Values estimated by a neural network for materials that may not exist (not first-principles results).

1. AgGeSiP3 (Cm), interstitial S: an ML model of the study of a defect (r2SCAN, against HSE06's band edges) (remark: further charges may be stable) defect formation energy E<sub>f</sub> (E<sub>F</sub> at midgap, most favorable chemical potentials) 2.44 eV
2. MgCd<sub>2</sub>Se<sub>2</sub>S (#36), V<sub>S</sub>, in the growth that favours it most: ML-r2SCAN+rVV10 with HSE06 band edges (remark: further charges may be stable) defect formation enthalpy with the Fermi energy at midgap 1.48 eV
3. PbOF (#64), H<sub>i</sub>, in the growth that favours it most: ML-r2SCAN with HSE06 band edges (remark: further charges may be stable) defect formation enthalpy with the Fermi energy at midgap 0.59 eV
4. Ag<sub>3</sub>TaS<sub>4</sub> (#215), Br<sub>S</sub>, in the growth that favours it most: ML-r2SCAN+rVV10 with HSE06 band edges (remark: further charges may be stable) defect formation enthalpy with the Fermi energy at midgap 1.93 eV
5. HgCd<sub>2</sub>SeS<sub>2</sub> (#36), P<sub>S</sub>, in the growth that favours it most: ML-r2SCAN+rVV10 with HSE06 band edges (remark: further charges may be stable) defect formation enthalpy with the Fermi energy at midgap 1.42 eV
6. Au2SnSiTeS3 (Cm), Te vacancy, in the growth that favours it most: ML-r2SCAN with HSE06 band edges (remark: further charges may be stable) defect formation enthalpy with the Fermi energy at midgap 1.10 eV
7. Zn<sub>2</sub>TeS (#129), Tb<sub>Zn</sub>, in the growth that favours it most: ML-r2SCAN+rVV10 with HSE06 band edges (remark: further charges may be stable) defect formation enthalpy with the Fermi energy at midgap 1.37 eV
8. Lu3AlO6 (R-3), interstitial H: an ML model of the study of a defect (r2SCAN, against HSE06's band edges) (remark: further charges may be stable) defect formation energy E<sub>f</sub> (E<sub>F</sub> at midgap, most favorable chemical potentials) 1.44 eV